Q: What does ML-r2SCAN+rVV10 give for Sc7CoCl12 [Pa-3, #205]?
A: The energy of formation is -2.14 eV per atom.

Q: What does ML-r2SCAN+rVV10 with HSE06 band edges give for O on Bi's site in La3Au3Bi4 [I-43d] (remark: further charges may be stable)?
A: The transition level above valence band (+1/0) is 0.28 eV.

Task: estimate the ML-r²SCAN result for SnGa4Sb2Se [I-4, #82].
Answer: electronic permittivity 16.0

Q: What does ML-GGA-PBEsol give for the (102) surface of Al4Y5Ca [P4/mmm, #123]?
A: The work function is 3.35 eV.

Task: estimate the ML-r²SCAN result for SnIn3Ga2Ca5 [P-6m2, #187].
Answer: plasma frequency 2.77 eV

Q: What does ML-r²SCAN give for the (11-20) surface of Zn17Sr2 [R-3m, #166]?
A: The surface energy is 1.01 J/m².

Task: estimate the ML-r²SCAN result for CoMn2Si3 [Pnma, #62].
Answer: predicted band gap 0.00 eV

Task: estimate the ML-r²SCAN result for AgInO5S [C2/c, #15].
Answer: static permittivity 10.8

Q: What does ML-r²SCAN give for Ag2Sn2Si3As6 [I-42m]?
A: The shear modulus is 27.7 GPa.

Task: estimate the ML-r2SCAN+U result for the Ni_Ti–Ti_Ni double antisite in TiNi2O4 [Pnma, #62] (charge: 0).
Answer: energy to exchange two nearby atoms 1.84 eV

Task: estimate the ML-r2SCAN+rVV10 result for the (010) surface of ThGeTe4 [Cmc21, #36].
Answer: surface energy 0.17 J/m²

Q: What does ML-r²SCAN give for ordered Ba0.5Sr0.5CuO2 [Pm, #6]?
A: The energy of formation is -1.85 eV per atom.